Task: estimate the ML model of a dielectric-dependent hybrid+SOC result for β-Al₀.₅In₀.₂₅Ga₁.₂₅O₃/β-AlGa₀.₇₅In₀.₂₅O₃ grown on β-Al₀.₇₅Ga₁.₂₅O₃(2̄01) (remark: this method failed a lab check).
Answer: hole barrier from the first layer into the second 0.21 eV

Task: estimate the ML model of a dielectric-dependent hybrid+SOC result for Pb₀.₅Sr₀.₅TiO₃/potassium niobate grown on BiAl₀.₇₅Lu₀.₂₅O₃(001) (remark: this method failed a lab check).
Answer: hole barrier from the first layer into the second 1.30 eV

Q: What does an ML model of a dielectric-dependent hybrid+SOC give for Y₀.₅Bi₀.₅Al₀.₂₅In₀.₇₅O₃/lead zirconate grown on KNbO₃(001) (remark: this method failed a lab check)?
A: The hole barrier from the first layer into the second is 0.10 eV.

Task: estimate the ML model of a dielectric-dependent hybrid+SOC result for Ca0.5Pb0.5TiO3/KTaO3 on PrScO3(001) (remark: this method failed a lab check).
Answer: hole barrier from the first layer into the second 1.18 eV

Q: What does an ML model of a dielectric-dependent hybrid+SOC give for La₀.₅Y₀.₅Al₀.₅In₀.₅O₃/CaTi₀.₅Hf₀.₅O₃ grown on Sr₀.₅Pb₀.₅Ti₀.₇₅Ge₀.₂₅O₃(001) (remark: this method failed a lab check)?
A: The hole barrier from the first layer into the second is 0.07 eV.

Q: What does an ML model of a dielectric-dependent hybrid+SOC give for potassium niobate/Y₀.₅La₀.₅ScO₃ grown on BiSc₀.₇₅In₀.₂₅O₃(001) (remark: this method failed a lab check)?
A: The hole barrier from the first layer into the second is 0.28 eV.

Q: What does an ML model of a dielectric-dependent hybrid+SOC give for PbSnO3/Ca0.5Pb0.5Sn0.5Ti0.5O3 on PbZr0.5Sn0.5O3(001) (remark: this method failed a lab check)?
A: The hole barrier from the first layer into the second is -0.31 eV.

Task: estimate the ML model of a dielectric-dependent hybrid+SOC result for KTa0.75Sb0.25O3/YScO3 on LaInO3(001) (remark: this method failed a lab check).
Answer: hole barrier from the first layer into the second -0.16 eV